Ba₂Sr₄Ti₉O₂₄ (C2/m)
functional: ML-r2SCAN meta-GGA
high-frequency dielectric constant ε_∞ (r2SCAN): 5.52

BMgF5 (C2/m)
functional: ML-HSE06 hybrid DFT
high-frequency dielectric constant: 1.86

Mg33ZnSiS4O32 (P21/c)
functional: ML-r2SCAN meta-GGA
high-frequency dielectric constant ε_∞ (r2SCAN): 3.22

Bi₂MoO₆ (C2/m)
functional: ML-HSE06 hybrid DFT
high-frequency dielectric constant: 5.97

KSi₂VO₆ (C2/c)
functional: ML-r2SCAN+U and HSE06
high-frequency dielectric constant: 3.01

Pb₂ZrTiO₆ (R3m)
functional: ML-r2SCAN meta-GGA
high-frequency dielectric constant ε_∞ (r2SCAN): 6.16

CdZn₂P₂ (P3̄m1)
functional: ML-HSE06 hybrid DFT
high-frequency dielectric constant: 12.2

BaCuVO₄ (P2₁)
functional: ML-r2SCAN+U and HSE06
high-frequency dielectric constant: 3.71

Ca₃CdSe₄ (P4/mmm)
functional: ML-HSEsol
high-frequency dielectric constant: 5.92

InSb(P₂O₇)₂ (Pna2₁)
functional: ML-r2SCAN meta-GGA
high-frequency dielectric constant ε_∞ (r2SCAN): 2.65

CaZrN₂ (P4₁2₁2)
functional: ML-r2SCAN meta-GGA
high-frequency dielectric constant: 6.46

N₄O₂S₄ (P2₁/c)
functional: ML-r2SCAN meta-GGA
high-frequency dielectric constant ε_∞ (r2SCAN): 3.90

KBaVTe₄ (Pnma)
functional: ML-HSE06 hybrid DFT
high-frequency dielectric constant: 7.43

SrRa₃O₄ (C2/m)
functional: ML-r2SCAN meta-GGA
high-frequency dielectric constant ε_∞ (r2SCAN): 3.99

BaMg₂(AsO₄)₂ (R3̄)
functional: ML-r2SCAN meta-GGA
high-frequency dielectric constant: 2.99

H₈C₁₁NClO (P1̄)
functional: ML-r2SCAN meta-GGA
high-frequency dielectric constant: 3.12